Neither calculated nor measured, every value below is a machine-learned model's estimate of what the named method would find. Some random noise has been added.

If you need the dopant segregation energy (positive if the dopant prefers the semiconductor interior to every interface site) for an extra Ru atom between lattice sites sitting between the ZrSi2 (C49) film and the Ge(111) surface (remark: an idealized interface), ML-estimated r2SCAN gives -2.06 eV.
Based on ML-estimated r2SCAN, the interface segregation energy (lowest-energy interface site minus semiconductor bulk site) for one Ga atom in place of a host Si atom in the interfacial region of Mg/Si(111) (remark: an idealized interface) is estimated at -1.02 eV.
As for the Al-on-Si substitution at the Si(111) face beneath a layer of HfGe (FeB type) (remark: an idealized interface), the segregation energy (final minus initial energy as the dopant leaves the semiconductor interior for the best interface site) with ML-estimated r2SCAN comes out at -1.3 eV.
Property: segregation energy; system: Ru at an interstitial site in the interfacial region of amorphous Al2Mg2O5/Si(001) (remark: an idealized interface; a learned potential made the glass); ML-estimated r2SCAN value: about -0.85 eV.
For the interface segregation energy (lowest-energy interface site minus semiconductor bulk site) for a substitutional Bi atom at an interface site in the TiSi/SiGe(110) stack (remark: an idealized interface), the ML-estimated r2SCAN value is -1.74 eV.
For Be on a host lattice site at the boundary between Ge(001) and a film of Y3Si5 (AlB2 type with ordered vacancies) (remark: an idealized interface), the segregation energy (negative when the best interface site is more stable than a site inside the semiconductor) expected from ML-estimated r2SCAN is -1.02 eV.
ML-estimated r2SCAN | N on a host lattice site at the IrSi/SiGe(110) interface (remark: an idealized interface) | bulk-to-interface segregation energy | -1.30 eV
The predicted interfacial segregation energy (energy at the preferred interface site, taking the semiconductor interior as zero) for the Li interstitial at the buried interface of HfOs (relaxed from COD 1523505)-covered Si(110) (remark: an idealized interface), using ML-estimated r2SCAN, is about 0.0 eV.
